Estimated by a model fitted to DFT

| Compound | Symmetry | Case | Functional | Result |
|---|---|---|---|---|
| HfO2 | Pca21 | migration of interstitial Sr, polar orthorhombic, charge +2 | estimated HSE06 | activation energy for migration 2 eV |
| ZnTe | F-43m | interstitial B atoms in charge state 0, zinc-blende | surrogate r2SCAN | migration barrier 0.67 eV |
| TiO2 | P42/mnm | migration of interstitial In, rutile, charge +1 | ML-estimated r2SCAN | migration barrier 1.16 eV |
| YF3 | - | interstitial Cu atoms in charge state +1, orthorhombic | ML-estimated r2SCAN | kinetic barrier to long-range diffusion 0.91 eV |
| Al2O3 | - | interstitial Ge in charge state +2, θ-phase | surrogate r2SCAN | long-range migration barrier 0.84 eV |
| quartz-type GeO2 | - | N interstitial in the -3 charge state | ML-r2SCAN | migration barrier 1.44 eV |
| garnet Y3Al5O12 | - | vacancy-mediated Te_O (V_O partner) with charge +2 | ML-r2SCAN | migration barrier 2.7 eV |
| ZrO2 | P21/c | +2 state of Zn on interstitial sites, monoclinic | estimated r2SCAN | diffusion barrier 2.16 eV |